# Learned estimates of DFT results for possibly hypothetical materials

AlAgGe2S4 in P21/c, no. 14 by ML-r2SCAN+D4 → predicted E_gap 1.9 eV